Estimated by a model fitted to DFT

Pnma GeSe(100) on I-42m Cu2HgSiTe4(110) | estimated r²SCAN+rVV10 | work of separation: 0.36 J/m²
FePt(100) on top of LuPd(100) | estimated r²SCAN+rVV10 | work of separation: 4.24 J/m²
Na$_2$O(110)–W(110) interface | estimated r²SCAN+rVV10 (remark: this method failed a lab check: a work of adhesion's change between two substrates) | work of separation: 1.55 J/m²
Im-3m W(110) on Ia-3 Y2O3(110) | estimated r²SCAN+rVV10 (remark: this method failed a lab check: work of separation) | work of separation: 1.63 J/m²
SrTl(100) on top of Co$_2$MnSi(110) | estimated r²SCAN+rVV10 | work of separation: 2.11 J/m²
Cr(110) on top of ZrRu(110) | estimated r²SCAN+rVV10 | work of separation: 4.19 J/m²
TaRu(101) on top of HfH$_2$(112) | estimated r²SCAN+rVV10 | work of separation: 3.08 J/m²
Fddd RuAl2(001) on P-3m1 Mg3Sb2(0001) | estimated r²SCAN+rVV10 | work of separation: 1.51 J/m²
BeS(110) on top of KLuS$_2$(0001) | estimated r²SCAN+rVV10 | work of separation: 0.24 J/m²
Li(110) on top of SrF$_2$(110) | estimated r²SCAN+rVV10 (remark: this method failed a lab check: work of separation) | work of separation: 0.64 J/m²
Co$_2$Al$_9$(101) on top of Cu$_2$CdSiTe$_4$(103) | estimated r²SCAN+rVV10 (remark: this method failed a lab check: work of separation) | work of separation: 1.34 J/m²
AgScSe$_2$(10$\bar{1}$2) on top of Al$_2$Ge$_2$O$_7$(11$\bar{1}$) | estimated r²SCAN+rVV10 | work of separation: 0.66 J/m²
LaCd(110) on top of V$_3$Si(110) | estimated r²SCAN+rVV10 | work of separation: 2.77 J/m²
PdCoO$_2$(0001) on top of TmAu(100) | estimated r²SCAN+rVV10 | work of separation: 5.58 J/m²
Ti$_3$AlN(100) on top of hexagonal C(0001) | estimated r²SCAN+rVV10 | work of separation: 0.86 J/m²
Cu$_2$O(110) on top of AgLaOS(102) | estimated r²SCAN+rVV10 | work of separation: 1.6 J/m²